Read every value below as a machine-learned estimate of what the stated method would give, not as a calculation or measurement. Some random noise has been added.

Estimated E$_{b}$ (isolated defects minus complex) for neutral pair from neutral constituents for a complex of vanadium on the silicon site and a germanium vacancy in zinc-blende SiGe (F-43m, alloy with ordered site occupancy) (ML-estimated HSE06): about 2.5 eV.
[ML-estimated HSE06] The binding energy Eb (neutral pair from neutral constituents, positive = bound) for an Al–Ca defect pair (Al_Si–Ca_Si) in diamond cubic Si is 1.1 eV.
ML-estimated HSE06 | a vacancy decorated with one Be and one B on adjacent substitutional sites in diamond-cubic Ge | total binding energy (fully separated minus clustered, neutral charge states throughout) | 0.6 eV
ML-estimated HSE06 predicts the total vacancy-dopant binding energy for the vacancy-centred B3SbV cluster in diamond-cubic Ge (Fd-3m) (remark: all defects neutral) to be 1.8 eV.
The predicted binding energy (positive if they attract) (between neutral defects) for the vanadium interstitial next to the gold interstitial in diamond-cubic germanium, using ML-estimated HSE06, is 1.4 eV.
Based on ML-estimated HSE06, the complex binding energy for neutral pair from neutral constituents (positive means attraction) for chlorine at an interstitial site neighboring silver at an interstitial site in Ge is estimated at 0.72 eV.
The ML-estimated HSE06 value of the binding energy (positive if they attract) (between neutral defects) for the Ag(Si)–Y(Ge) center in zincblende SiGe (an ordered alloy) is 1.8 eV.
[ML-estimated HSE06] The binding energy Eb (> 0 is attractive) for neutral defects for P on Si's site next to vanadium on Si's site in zinc-blende SiGe (F-43m, an ordered alloy) is 1.1 eV.
According to ML-estimated HSE06, the pair binding energy (neutral pair from neutral constituents, isolated defects minus complex) for the (Au_i–Ni_Ge) defect complex in zincblende SiGe (F-43m, ordered alloy) equals 1.7 eV.
Modelling Re on Si's site next to interstitial Pd in diamond cubic Si (Fd-3m) with ML-estimated HSE06, one finds that the E_bind for neutral defects (> 0 is attractive) is about 2.4 eV.
For the trapping energy (energy released when the neutral cluster binds one more neutral interstitial) of the defect in diamond cubic Si (Fd-3m) made by adding the Ru_i defect to a monovacancy with two Zn substituted in its first shell, ML-estimated HSE06 yields 2.3 eV.
ML-estimated HSE06 | a complex of one vacancy and two Ga on adjoining lattice sites in diamond cubic Si (Fd-3m) after capturing an extra Mn atom between lattice sites | trap binding energy (last interstitial only, all species neutral, positive if trapped) | about 2.3 eV
Using ML-estimated HSE06, we find that the interstitial binding energy (relative to the existing neutral cluster and a distant neutral interstitial, positive if bound) for an extra Mo atom between lattice sites trapped by a dopant-vacancy complex of composition MgV in Si-I is about 2.7 eV.
This section concerns the complex formed by a substitutional strontium atom and lithium at an interstitial site (Sr(Ge)–Li(i)) in diamond-cubic germanium (Fd-3m), whose binding energy (positive if they attract) (between neutral defects) in ML-estimated HSE06 is 1.6 eV.
With exchange and correlation described by ML-estimated HSE06, the association energy for neutral defects (energy released on pairing) for a complex of Zr on a lattice site and vanadium on a lattice site in α-Ge is 1.62 eV.
